ML-r2SCAN predicts that Rb3Bi2F9 (P321) has a mean electron mass of 1.6 m_e.

ML-r²SCAN with HSE06's shift predicts that amorphous Al79Hf17Ta4 oxide (remark: a learned potential made the glass; this method failed a lab check) has a predicted Tauc gap of 5.5 eV.

ML-r²SCAN and HSE06 gives CoF2 (C2) an electronic permittivity of 2.4.

ML-r²SCAN+rVV10 predicts that a (101) slab of SiRuTe (Pmn2_1) has a surface energy of 1.3 J/m2.

ML-r2SCAN predicts that CsK2NaH4 (Cmcm) has a hole mass of 3.2 m_e.

ML-HSE06 gives Pr on Pd's site in Pd3P2S8 (P-3m1) (remark: further charges may be stable; 4f levels left out) a transition level above valence band (+1/0) of 2.1 eV.

ML-r2SCAN gives Ca8Mg2TiV3Pt2 (P4/nmm) a predicted band gap of 0.0 eV.

ML-r²SCAN+rVV10 predicts that SnHg2TeS3 (P-4m2) (300 K) has an isotopically pure lattice thermal conductivity of 0.6 W/(m K).

ML-r²SCAN+rVV10 gives Al3N2O2F11 (C2/c) a bulk modulus of 52 GPa.

ML-r²SCAN with HSE06's shift gives Si0.49Al0.2B0.19Ca0.12Ox glass (remark: a learned potential made the glass; this method failed a lab check) a predicted Tauc gap of 7.0 eV.

ML-r²SCAN+rVV10 predicts that tetragonal Mo5Ge3(110) on top of tetragonal BaTiO3(110) (remark: this method failed a lab check) has a work of separation of 1.6 J/m².

ML-r²SCAN+rVV10 with HSE06 band edges predicts that the cubic BaF2(110)/tetragonal InGaAs2(100) [zincblende (110)] interface has a valence offset (film less substrate) of -5.6 eV.